Estimated by a model fitted to DFT

estimated HSE06 run on zinc-blende GaAs, O_As-W_Ga complex (remark: shallow levels aren't counted) finished: +1/0 level relative to the VBM = 0.74 eV